# Machine-learning estimates

With ML-r²SCAN+rVV10, we obtain for Sr2Se3 in Cmc2_1 a F_vib(600 K) of -216 meV atom⁻¹.
Calculations on Zr2GaCu3Ni3Ag4 in R3m with ML-r²SCAN yield an absorptive part ε2 of the interband dielectric function averaged from 800 to 2500 nm of 38.3.
With ML-HSE, we obtain for BaCa2CdO4 in Cmmm a predicted smallest valence-to-conduction band separation at the same k-point of 3.73 eV.
Calculations on CaYAgTeSe2 in Cmcm with ML-r²SCAN + SOC yield a conduction-band spin-splitting constant α of 0.0000 eV Å.
With ML-r²SCAN + SOC, we obtain for aluminum orthotantalate in F-43m a spin-splitting energy ΔE (VB) of 0.04 meV.
With ML-r²SCAN+U, we obtain for BaCr2V3(PO4)6 in P1 an energy separation to the next valence band of the same spin of 0.090 eV.
Calculations on LaZnGa3 in I4mm with ML-r²SCAN yield an imaginary part of the dielectric constant due to interband transitions at 3 eV of 19.6.
Calculations on C32H36FeN4 in P-1 with ML-r²SCAN+rVV10 shifted to the HSE06 gap yield a zero-frequency electronic refractive index of 1.77.
With ML-r²SCAN+rVV10, we obtain for ZrTaRe2 in Fm-3m a Young's modulus E of 302 GPa.
With ML-r²SCAN, we obtain for Ta10Ga4AgRu12 in Pmn2_1 a resistivity × MFP along the best axis of 16.3 ×10⁻¹⁶ Ω m².
Calculations on AlV4Sb2 in C2/m with ML-r²SCAN yield a product of resistivity and mean free path of 40.4 ×10⁻¹⁶ Ω m².
Calculations on BaBi2O4 in I4_1 with ML-r²SCAN shifted to the HSE06 gap yield an optical anisotropy Δn (589 nm) of 0.068.
With ML-r²SCAN + SOC, we obtain for Ba3Dy2O6 in P1 a magnitude of the conduction-band spin splitting of 0.0 meV.
With ML-r²SCAN with HSE06's shift, we obtain for amorphous aluminum silicon hafnium oxide (Si/(Al+Si+Hf) = 0.32, Hf/(Al+Si+Hf) = 0.26) (remark: a learned potential made the glass; this method failed a lab check) an optical constant n at 633 nm of 1.726.
With ML-r²SCAN, we obtain for Al(SeO4)F in C2/c (T/K = 300) a thermal-conductivity-weighted median phonon lifetime of 5.2 ps.
With ML-DD-r²SCANH with spin-orbit coupling, we obtain for BaSr2Br6 in P-31m an energy by which the lowest direct gap exceeds the band gap with the DD-r2SCANH functional of 0.019 eV.